# Output of a DFT surrogate (not calculations)

[ML-r²SCAN] monoclinic BaGeF6 (space group P2_1/c): highest polar longitudinal frequency = 675 cm-1
[ML-r²SCAN] trigonal InGaWO6 (space group P-31c): highest polar longitudinal frequency = 782 cm-1
[ML-r2SCAN and r2SCAN+rVV10] monoclinic YSb3Se6 (space group P2_1/m): highest polar longitudinal frequency = 231 cm-1
[ML-r²SCAN] rhombohedral K3(C12H12)I (space group R-3m): highest polar longitudinal frequency = 3069 cm-1
[ML-r2SCAN+rVV10 and r2SCAN] rhombohedral La2Te2S (space group R3m): highest polar longitudinal frequency = 279 cm-1
[ML-r2SCAN+U and HSE06] SrCa3O4 (space group R-3): highest polar longitudinal frequency = 553 cm-1
[ML-r²SCAN] Li2TeO4 (space group R-3c): highest polar longitudinal frequency = 799 cm-1
[ML-r²SCAN] Li2SnWO6 (space group Pnn2): highest polar longitudinal frequency = 893 cm-1
[ML-r²SCAN] tetragonal RbSi2O3(AsO4) (space group P4_2/m): highest polar longitudinal frequency = 1180 cm-1
[ML-r2SCAN and r2SCAN+rVV10] monoclinic K3SmP2S8 (space group P2_1): highest polar longitudinal frequency = 634 cm-1
[ML-r²SCAN] monoclinic MgSn(PO4)2 (space group C2/m): highest polar longitudinal frequency = 1253 cm-1
[ML-r2SCAN+U and HSE06] tetragonal GaGePaO6 (space group P4_2nm): highest polar longitudinal frequency = 791 cm-1